## Al1 Br1 S4 Sr3 (Pnma, orthorhombic)
ML-r2SCAN+rVV10 results
Debye temperature of the mean phonon frequency: 353 K

## Fe4 In1 (P2_13, cubic)
ML-DFT-r2SCAN results
Debye temperature of the mean phonon frequency: 337 K